However they are worded, all statements below give machine-learned estimates of the named method's results, not calculations or measurements. Some random noise has been added.

Property: neutral binding energy (referenced to the two isolated neutral defects, positive if pairing is favoured); system: one P atom in place of a host Ti atom next to one Cl atom in place of a host O atom in TiO2 (P42/mnm); ML-estimated HSE06 value: 1.2 eV.
The short answer is that the ML-estimated HSE06 neutral-pair binding energy for a complex of one Sn atom in place of a host Zn atom and S substituting for Te at nearest-neighbour separation in zinc-blende ZnTe is 0.6 eV.
In the case of a pair of adjacent defects in BAs (F-43m) comprising the Mo-on-B substitution and the N_As substitutional defect, the pair binding strength (energy by which the neutral pair lies below its separate neutral constituents) from ML-estimated HSE06 is 2.4 eV.
Using ML-estimated HSE06, we find that the pair binding energy (neutral charge states, negative if unbound) for a single Te atom replacing C immediately neighbouring P occupying one C site in 3C-SiC is 1.1 eV.
For the neutral complex binding energy of an extra Hf atom between lattice sites and the As-on-N substitution in adjacent positions in the GaN lattice, ML-estimated HSE06 yields 0.47 eV.
The short answer is that the ML-estimated HSE06 pairing energy (isolated neutral defects minus neutral pair, positive if bound) for the first-neighbour pair formed by one F atom in an interstitial position and vanadium at an interstitial site in HfO2 (Pca21) is 4.44 eV.
Within ML-estimated HSE06, the pairing energy (isolated neutral defects minus neutral pair, positive if bound) for a complex of Ba occupying one Y site and one C atom in place of a host O atom at nearest-neighbour separation in Y2O3 (Ia-3) comes to about 1.1 eV.
In the case of an interstitial Au atom trapped at the V_O defect in CeO2, the binding energy (energy released when two neutral defects form a neutral pair) from ML-estimated HSE06 is about 3.6 eV.
The ML-estimated HSE06 number for the neutral binding energy (referenced to the two isolated neutral defects, positive if pairing is favoured) of Ni occupying one Ga site with Ni at an interstitial site as its nearest neighbour in GaN is 2.9 eV.
The value we adopt for the ML-estimated HSE06 pair binding energy (energy of the isolated neutral defects minus that of the neutral pair) of Bi occupying one O site with N on the O sublattice as its nearest neighbour in α-Al2O3 is about 1.66 eV.
Note on one Co atom in an interstitial position and the Na-on-Mg substitution side by side in rock-salt MgO: association energy (energy released on pairing, with all species neutral) with ML-estimated HSE06 is 4.6 eV.
The ML-estimated HSE06 number for the defect-defect binding energy of F at an interstitial site directly beside substitutional C on the N site in bulk hexagonal BN (remark: all defects neutral) is about 1.43 eV.
For a system consisting of the V_Se defect paired with substitutional Sb on the Se site at nearest-neighbour distance in ZnSe (F-43m), the ML-estimated HSE06 neutral-pair binding energy (positive when the pair is more stable than its separate neutral parts) is 2.4 eV.
The ML-estimated HSE06 prediction for the neutral-pair binding energy of the nearest-neighbour configuration of a single Zn atom replacing Sn and the vanadium interstitial in SnO (P4/nmm) is about 1.0 eV.
